Surrogate-model predictions

At the ML-estimated HSE06 level, Cd on Si's site next to Hf on Si's site in β-Si3N4 shows a binding energy associated with Cd_Si(0) + Hf_Si(0) → Cd_Si–Hf_Si(0) of 0.38 eV.
According to ML-predicted HSE06, Ta on W's site next to Zn on W's site in bulk 2H-WS2 has a binding energy (positive if they attract) (Ta_W(-1) + Zn_W(-2) → Ta_W–Zn_W(-3)) of -1.04 eV.
At the ML-hybrid DFT (HSE06) level, a S dopant on a N site next to vanadium in an interstitial position in aluminum nitride shows a binding energy (positive if they attract) (S_N(+1) + vanadium_i(0) → S_N–vanadium_i(+1)) of 0.39 eV.
According to ML-estimated HSE06, a single Mn interstitial with substitutional Lu on the Hf site as its nearest neighbour in monoclinic HfO2 (space group P21/c) has a binding energy (attraction positive) for Lu_Hf(-1) + Mn_i(0) → Lu_Hf–Mn_i(-1) of 0.16 eV.
According to estimated HSE06, one O atom in an interstitial position directly beside a single P atom replacing Ga in beta-Ga2O3 (space group C2/m) has an energy gain upon P_Ga(+2) + O_i(0) → P_Ga–O_i(+2) of 0.29 eV.
At the ML-HSE06 level, C substituting for Zr beside an Ag atom occupying a Hf site in Hf0.5Zr0.5O2 in hafnia's polar orthorhombic form, with Hf and Zr in alternate (001) planes shows an association energy for Ag_Hf(0) + C_Zr(+2) → Ag_Hf–C_Zr(+2) of 1.48 eV.
According to estimated HSE06, Cl on As's site next to Cl on As's site in zinc-blende GaAs (space group F-43m) has a binding energy of the complex formed via Cl_As(+1) + Cl_As(+1) → Cl_As–Cl_As(+2) of 0.7 eV.
At the ML-HSE06 level, a F_i interstitial beside yttrium replacing an aluminum atom in α-Al2O3 shows a charge-neutral pair binding energy of 0.72 eV.
At the ML-estimated HSE06 level, Ba on C's site next to interstitial Co in 4H-SiC (space group P63mc) shows a binding energy (positive if they attract) (Fermi level at the conduction band's bottom) of 1.07 eV.
According to estimated HSE06, a Ga_Y substitution beside substitutional As on the Y sublattice in bixbyite Y2O3 has a binding energy of the -2 complex of 0.58 eV.
According to ML-predicted HSE06, a H_i interstitial beside a Ta_In substitution in bixbyite In2O3 has a binding energy of the +3 complex of -0.59 eV.
At the estimated HSE06 level, a single Cr interstitial and Sr substituting for Si side by side in α-quartz SiO2 shows a pair binding energy (Sr_Si(-2) + Cr_i(0) → Sr_Si–Cr_i(-2)) of 0.87 eV.
At the estimated HSE06 level, the 1NN complex of a single O interstitial with the Ti-on-La substitution in hexagonal La2O3 shows a Fermi-level-dependent binding energy at mid-gap of 1.09 eV.
According to ML-predicted HSE06, the O interstitial in the first coordination shell of the Cd-on-Zr substitution in monoclinic ZrO2 has a binding energy for all-neutral constituents of 1.26 eV.
At the estimated HSE06 level, the O_Zn-V_Ga complex in InGaZnO4 (space group P2/m) (an ordered alloy) shows a binding energy associated with O_Zn(+1) + v_Ga(0) → O_Zn–v_Ga(+1) of 1.3 eV.
At the ML-predicted HSE06 level, a complex of Sn substituting for Ga and a Ni_i interstitial in wurtzite GaN shows a pair binding energy (Sn_Ga(+1) + Ni_i(0) → Sn_Ga–Ni_i(+1)) of 0.05 eV.